Machine-learning estimates, not calculations

Crystal; Method; Remark; Work of separation [J/m²]
P63/m Nb3S4(10-10) on Fm-3m PbTe(110); ML-predicted r²SCAN+rVV10; this method failed a lab check: work of separation; 1.21
AlP(111)B (F-43m)/RbHoS2(0001) (R-3m) stack; ML-predicted r²SCAN+rVV10; -; 0.26
MnAl(201) (P4/mmm)/LiNbO2(0001) (P6_3/mmc) stack; ML-predicted r²SCAN+rVV10; this method failed a lab check: work of separation; 1.23
NdB6(111) (Pm-3m)/LiNbO2(0001) (P6_3/mmc) stack; ML-predicted r²SCAN+rVV10; this method failed a lab check: work of separation; 1.16
Cu3Au(100) (Pm-3m)/YB12(100) (Fm-3m) stack; ML-predicted r²SCAN+rVV10; -; 3.45
Ir3Si(001) (I4/mcm)/In(001) (I4/mmm) stack; ML-predicted r²SCAN+rVV10; -; 3.28
TmTl(110) (Pm-3m)/Fe4N(111) (Pm-3m) stack; ML-predicted r²SCAN+rVV10; -; 3.02
TiSi2(001) (Cmcm)/Au(110) (Fm-3m) stack; ML-predicted r²SCAN+rVV10; -; 2.59